A machine-learned model estimated all of the following values to approximate the stated functional; they are not calculations or measurements. Some random noise has been added.

Going by ML-r2SCAN meta-GGA, the work of separation for an interface holding 3.3 Mn atoms per square nanometre between V (110) and PbF₂ (111) (remark: not checked against measurements) should be about 1.4 J/m2.
The short answer is that the ML-r2SCAN meta-GGA film-substrate work of separation (including relaxation, with the impurity remaining on the surface where it is more stable) for a layer of Ru (0001) on a substrate of α-cristobalite-structured SiO₂ (101) with C at a dose of 6.1e14 cm^-2 sandwiched between them (remark: not checked against measurements) is 0.3 J/m2.
Within the ML-r²SCAN+rVV10 approximation, the relaxed adhesion energy (work per area to split the interface, minimized over which surface keeps the impurity) for an interface holding 11.0 Al atoms per square nanometre between Tl (0001) and Ti-terminated Ti₂AlC (0001) (remark: this method has passed no lab check, and failed one on pairs that react) takes the value 1.5 J/m2.
Evaluating the impurity-modified work of separation for Ir (111) on Na₂O (111) with Al at an areal density of 1.9 nm^-2 where the two meet (remark: this method failed a lab check: a work of adhesion's change between two substrates) with ML-r²SCAN+rVV10 gives about 1.81 J/m2.
Note on the Pd (001)/VB (101) boundary decorated with O at 8.9 atoms per nm² (remark: this method has passed no lab check, and failed one on pairs that react): relaxed work of separation with ML-r²SCAN+rVV10 is about 0.8 J/m2.
When Al (111) on C49-structured TiSi₂ (010) with an amount of H equivalent to 1/4 ML between them (remark: not checked against measurements) is treated with ML-r2SCAN meta-GGA, the relaxed separation work is 1.6 J/m2.
Our ML-r2SCAN meta-GGA estimate of the relaxed separation work for the TiAl (101)/baddeleyite-structured HfO₂ (111) junction incorporating N at a coverage of 1/3 ML (remark: not checked against measurements) is 1.8 J/m2.
Turning to the Au (001)/Hf-terminated SrHfO₃ (101) interface after the addition of F at 10.5 atoms per nm² (remark: this method failed a lab check: a work of adhesion's change between two substrates), the ML-r²SCAN+rVV10 relaxed interfacial work of separation amounts to 2.23 J/m2.
The short answer is that the ML-r²SCAN+rVV10 film-substrate work of separation (including relaxation, with the impurity remaining on the surface where it is more stable) for the Pd (001)/InTaO₄ (-111) interface with 1/4 ML of Mg (remark: this method failed a lab check: a work of adhesion's change between two substrates) is about 1.64 J/m2.
With ML-r²SCAN+rVV10, the relaxed film-substrate work of separation for an overlayer of Au (111) on NbSi₂ (11-21) with B at an areal density of 7.8 nm^-2 at the buried interface (remark: this method has passed no lab check, and failed one on pairs that react) is 2.17 J/m2.
Based on ML-r2SCAN meta-GGA, the relaxed work of adhesion for W (110)/Ti-terminated Ti₅Si₃ (0001) with B at a dose of 6.3e14 cm^-2 between film and substrate (remark: not checked against measurements) is estimated at 4.7 J/m2.
This section concerns Os (0001) on ZnO (10-10) with 9.9 atoms of F per square nanometre trapped beneath the film (remark: this method failed a lab check: a work of adhesion's change between two substrates), whose relaxed work of adhesion in ML-r²SCAN+rVV10 is about 1.2 J/m2.
What does ML-r2SCAN meta-GGA give for the relaxed film-substrate work of separation of Mo (110) bonded to Ni₂Si (100) with N at a dose of 1.4e15 cm^-2 in between (remark: not checked against measurements)? about 1.2 J/m2.
For a system consisting of the Nb (110)/S-terminated Ti₂SC (0001) boundary decorated with Si at 4.5 atoms per nm² (remark: this method has passed no lab check, and failed one on pairs that react), the ML-r²SCAN+rVV10 relaxed work of separation (impurity left on the energetically preferred surface) is 1.2 J/m2.
The film-substrate work of separation (including relaxation, with the impurity remaining on the surface where it is more stable) obtained with ML-r²SCAN+rVV10 for the Y (0001)/polar orthorhombic hafnia-structured HfO₂ (210) stack with a sheet density of 1.8e14 S atoms per cm² between the layers (remark: this method failed a lab check: a work of adhesion's change between two substrates) is 2.1 J/m2.
Property: separation energy per unit area (after relaxation, impurity kept on the side that minimizes the energy); system: an interface holding a sheet density of 8.0e14 H atoms per cm² between Nb (110) and MgTiO₃ (10-14) (remark: not checked against measurements); ML-r2SCAN meta-GGA value: about 1.2 J/m2.
